Estimates, from a fitted model

# ML-estimated θ_D [K]
Be<sub>13</sub>Zr is 993
SrAl<sub>0.68</sub>Ga<sub>0.32</sub>Ge is 279
Bi<sub>0.23</sub>PdPb<sub>1.77</sub> is 158
Mn<sub>5</sub>Y<sub>4</sub>Ge<sub>6</sub> is 352
TiSi<sub>3</sub>Ni is 566
F is 157
NiGa<sub>4</sub>Ge<sub>0.1</sub>Co<sub>0.9</sub> is 355
Te<sub>8</sub>P<sub>5</sub> is 170
PtPS is 328
ZrTi2As4 (I4/mmm) is 377
Cu2.44Ba0.56SbSe4 is 210
RuNiAs6 is 340
Ge<sub>3</sub>SnSr is 235
AlAgGe is 298
Lu<sub>0.675</sub>PdSc<sub>2.025</sub> is 223
HfAu0.99Al1.01 is 290
CrEuP<sub>3</sub> (#194) is 348
SnBiSe<sub>3</sub> (#148) is 180
Ga<sub>4</sub>Mn<sub>2</sub>Hf is 333
Zr<sub>3</sub>ICl<sub>13</sub> is 158
AsB<sub>2</sub>Mn<sub>3</sub> is 564
IrW<sub>6</sub>Ni<sub>6</sub> (#227) is 407
DyC4Nb2 (I4/mmm) is 551
Mo<sub>5</sub>P<sub>0.74</sub>Al<sub>2.26</sub> is 422